Approximate values: calculated results with some random noise added.

The short answer is that the approximate r2SCAN+rVV10 with HSE06 band edges hole barrier height for a CoSi$_{2}$ (111) contact on Ta$_{2}$O$_{5}$ (110) (remark: this method failed a lab check: a barrier's change between two metals on one substrate) is 3.13 eV.
Turning to a vertical ZnPS$_{3}$/SnSb$_{2}$Te$_{4}$ heterostructure of monolayers, the approximate r2SCAN+rVV10 with HSE06 band edges conduction band lineup (top layer measured from the bottom layer) amounts to about 1.4 eV.
The table lists the approximate r2SCAN+rVV10 with HSE06 band edges valence band lineup (film measured from the substrate) for a hexagonal CdSe (10-10)/Mg$_{2}$Sn (111) heterostructure as -1.44 eV.
We report the approximate r2SCAN+rVV10 with HSE06 band edges conduction band lineup (top layer measured from the bottom layer) for a vertical CdCl$_{2}$/PtTe$_{2}$ heterostructure of monolayers as 0.4 eV.
The predicted hole barrier height for Fm-3m VN(100) on P21/c ZrO2(110) (remark: this method failed a lab check: a barrier's change between two metals on one substrate), using approximate r2SCAN+rVV10 with HSE06 band edges, is 3.73 eV.
Approximate HSE06 puts the metastable (−4/−3) defect level below the bottom of the conduction band for P on Si's site next to P on Si's site in HfSiO4 (I41/amd) (remark: some electrons of P_Si–P_Si(-4) may be the host's own; P_Si–P_Si(-4) may not be converged) at 1.03 eV.
Density functional theory with approximate r2SCAN (VASP, relaxed) puts the change in electron barrier height (ΔΦ$_{B}$,n) for the Al impurity with 4 germanium and 1 silicon neighbors in a cavity of the amorphous Ti$_{0.50}$(Si,Ge)0.50 overlayer contacting the Si$_{0.5}$Ge$_{0.5}$ substrate (site 2 of sample 11) at 0.0 eV.
Modelling Bi incorporated on As or P sites at the In$_{0.5}$Ga$_{0.5}$As/InP(001) heterojunction interface (1.43×10¹⁴ per cm²) with approximate r2SCAN, one finds that the impurity segregation energy (interface minus bulk In$_{0.5}$Ga$_{0.5}$As) is 0.0 eV.
